Estimated by a model fitted to DFT

{"compound": "Nb₃Pt(110) covered by Be(10-10)", "method": "ML-r2SCAN+rVV10", "work of separation per unit area [J/m^2]": 4.78}